Surrogate-model predictions

Fm$\bar{3}$m NaH(100) grown on P$\bar{3}$m1 Mg$_3$Sb$_2$(0001) was studied in ML-r2SCAN+rVV10, where its work of separation equals 0.64 J/m².

Within ML-r2SCAN+rVV10, P42/mnm ZnSb2O6(100) on P41212 TeO2(101) is found to have a work of separation of 0.91 J/m².

Within ML-r2SCAN+rVV10, P63/mmc Ti2AlC(0001) on Pnma Ru4Si3(001) is found to have a work of separation of 4.91 J/m².

Within ML-r2SCAN+rVV10, C2/m NbAs$_2$(10$\bar{1}$) grown on Fm$\bar{3}$m NaI(100) (remark: this method failed a lab check: work of separation) is found to have a work of separation of 0.29 J/m².

Within ML-r2SCAN+rVV10, Pm$\bar{3}$m LaCd(110) grown on I4$_1$/a BaWO$_4$(001) (remark: this method failed a lab check: work of separation) is found to have a work of separation of 0.84 J/m².

Within ML-r2SCAN+rVV10, P4/mmm FePt(001) on Pm-3m ScPt3(110) is found to have a work of separation of 4.6 J/m².

Within ML-r2SCAN+rVV10, R-3m NaYS2(10-14) on F-43m ZnSe(110) is found to have a work of separation of 0.56 J/m².

P$\bar{3}$m1 Cs$_2$PtC$_2$(10$\bar{1}$0) grown on P$\bar{3}$m1 Ho$_2$O$_2$Se(01$\bar{1}$1) was studied in ML-r2SCAN+rVV10, where its work of separation equals 0.33 J/m².

P6$_3$/mmc CuAlO$_2$(10$\bar{1}$0) grown on Pm$\bar{3}$m RbAu(100) was studied in ML-r2SCAN+rVV10, where its work of separation equals 0.74 J/m².

Pna2$_1$ ZnSiN$_2$(010) grown on P4/mmm Ca$_3$BN$_3$(110) was studied in ML-r2SCAN+rVV10, where its work of separation equals 1.9 J/m².

Within ML-r2SCAN+rVV10, Fm$\bar{3}$m BaO(100) grown on F$\bar{4}$3m BeTe(100) is found to have a work of separation of 1.75 J/m².

Within ML-r2SCAN+rVV10, P6/mmm SrPd5(0001) on I-42d CuBSe2(103) (remark: this method failed a lab check: work of separation) is found to have a work of separation of 1.88 J/m².

P4/mmm NbRu(101) grown on F$\bar{4}$3m AlSb(110) was studied in ML-r2SCAN+rVV10 (remark: this method failed a lab check: work of separation), where its work of separation equals 2.45 J/m².

Within ML-r2SCAN+rVV10, R$\bar{3}$m NaTmS$_2$(10$\bar{1}$4) grown on Amm2 KNbO$_3$(100) is found to have a work of separation of 0.47 J/m².

Within ML-r2SCAN+rVV10, Pm$\bar{3}$m Ti$_3$InN(111) grown on Pm$\bar{3}$m BaZrO$_3$(100) (remark: this method failed a lab check: work of separation) is found to have a work of separation of 1.91 J/m².

Within ML-r2SCAN+rVV10, P4$_3$2$_1$2 SiO$_2$(001) grown on P4/nmm BiOCl(001) is found to have a work of separation of 1.05 J/m².